Q: What does ML-r2SCAN+rVV10 give for CaZn2(BO3)2 in P-3?
A: The shear elastic modulus is 36.0 GPa.

Task: estimate the ML-DFT (r2SCAN) result for CaY₃Rh₈ in P6₃/mmc, #194.
Answer: plasma frequency ω_p 3.48 eV

Q: What does an ML model of a dielectric-dependent hybrid + SOC give for the K₀.₅Ag₀.₅SbO₃/CaHfO₃ interface grown on KTaO₃(001) (remark: this method failed a lab check)?
A: The barrier height for holes going from K₀.₅Ag₀.₅SbO₃ to CaHfO₃ is 0.74 eV.

Task: estimate the ML-HSE06+D3 result for a neutral S vacancy in WMoS4 in Pm (S-rich).
Answer: E_f 3.08 eV

Q: What does ML-DFT (r2SCAN) give for MnCoN₂ in P6₃/mmc, #194?
A: The compression modulus is 219 GPa.

Task: estimate the ML-r2SCAN+rVV10 result for Rb₂PuSc₂Se₆ in C2/m, #12.
Answer: effective mass of a hole (m*_h) 1.21 m_0

Q: What does ML-r2SCAN+rVV10 with HSE06 band edges give for I-42d AgAlS2(101) on I41/amd BaCu2O2(001)?
A: The barrier height for holes going from AgAlS₂ to BaCu₂O₂ is -0.74 eV.

Q: What does ML-HSE06 on a learned potential's paths give for lead interstitial migration in lead(II) selenide in Fm3̄m, #225 (ion charge: 2, path: the easiest)?
A: The activation barrier for hopping is 0.70 eV.

Q: What does an ML model of the study of a defect (r2SCAN+rVV10, against HSE06's band edges) give for germanium in an interstitial position (Geᵢ) in As₂Te₂S in R3̄m, #166 (remark: further charges may be stable)?
A: The formation energy of the defect with the Fermi level at mid-gap, under growth conditions that favour it is 1.59 eV.

Q: What does ML-DFT (r2SCAN) give for amorphous Mg₂₁.₈Si₂₀.₁O₅₀.₆N₇.₆ (remark: a learned potential made the glass)?
A: The static relative permittivity is 7.9.

Task: estimate the ML-r2SCAN with HSE06 band edges result for a potassium substitutional on barium (K_Ba) in Ba₂Mg(GaO₃)₂ in C2, #5 (Δμ at the growth limit of lowest defect ΔH_f) (remark: further charges may be stable).
Answer: E_form (E_F at midgap) 0.11 eV

Task: estimate the ML-DFT (r2SCAN) result for BaSr3La8O16 in P-3m1.
Answer: low-frequency dielectric constant 24.0

Q: What does ML-r2SCAN+rVV10 give for PdCoO₂ (011̄2) deposited on ZrGe₂ (001) (remark: this method failed a lab check)?
A: The interfacial work of separation is 2.08 J/m².

Q: What does ML-DFT (r2SCAN) give for amorphous Se42Sc30Ti28 oxide (remark: a learned potential made the glass)?
A: The E_form is -2.45 eV atom⁻¹.

Q: What does ML-DFT (r2SCAN) give for Fe-Nb-Co glass (13 at.% Nb and 8 at.% Co, balance Fe) (remark: a learned potential made the glass)?
A: The E_form is 0.13 eV atom⁻¹.

Q: What does ML-DFT (r2SCAN) give for Nb₁₅Co₂Cu₃ in Immm, #71?
A: The compression modulus is 176 GPa.